Output of a DFT surrogate for real and hypothetical materials

Sr3Y2Ge3O12 (space group Ia-3d), Ge migration by the vacancy mechanism, charge: 2, path: the easiest / ML-HSE06 on a learned potential's paths / Em: 1.82 eV
monoclinic Ge2 P6 Sr5 (space group C2/c) / ML-r2SCAN+rVV10 / estimated bandgap: 0.74 eV
Am3Ge4F25 (space group P21) / ML-r2SCAN / estimated bandgap: 0.78 eV
fcc magnesium metal, dilute Rh impurity / ML-r2SCAN / heat of solution with respect to the pure elemental solute: -1.12 eV
triclinic F9 Ga1 Pd3 S1 (space group P-1) / ML-HSE06 / estimated bandgap: 2.02 eV
Ni4PdCu (space group C2/m), neutral Pd vacancy, Pd-rich / ML-r2SCAN / formation energy: 1.55 eV
junction between Ba0.5Pb0.5Sn0.5Ti0.5O3 and SrTi0.25Hf0.75O3 (substrate: PbZr0.25Sn0.75O3(001)) / an ML model of a dielectric-dependent hybrid + SOC (remark: this method failed a lab check) / Ev(first layer) - Ev(second layer): 0.52 eV
In3GaBi2 (space group Pmc21) / ML-r2SCAN+rVV10 / plasma frequency: 5.02 eV
LiBr(100) (Fm-3m)/Pb2ZrTiO6(110) (I4mm) [perovskite (100)] heterojunction / ML-r2SCAN+rVV10 with HSE06 band edges / Ev(film) - Ev(substrate): -0.05 eV
V(110) bonded to LaAlO3(10−14) / ML-r2SCAN+rVV10 (remark: this method failed a lab check) / interface separation energy: 2.37 J m⁻²
monolayer TiS3 on graphite / ML-r2SCAN+rVV10 with HSE06 band edges (remark: this method failed a lab check) / Schottky barrier Φn: 0.30 eV
stibiocolumbite (NbSbO4), substitutional N on the O site (NO) / ML-HSE06 (remark: further charges may be stable) / acceptor ionization energy (0/-): 0.90 eV
hexagonal Cu1 Lu3 S7 Sn1 (space group P6_3) / ML-r2SCAN / high-frequency dielectric constant: 7.00
junction between Sr0.5Ba0.5HfO3 and SrSnO3 (substrate: SrHf0.5Ge0.5O3(001)) / an ML model of a dielectric-dependent hybrid + SOC (remark: this method failed a lab check) / Ev(first layer) - Ev(second layer): 0.34 eV
tetragonal La5 Mg4 N17 Nb2 Sc6 (space group P4/nmm) / ML-GW (G0W0@r2SCAN) / estimated bandgap: 1.06 eV
monoclinic Cu1 O8 Rh1 S2 (space group C2/m) / ML-r2SCAN / electron effective mass m*: 1.95 m_0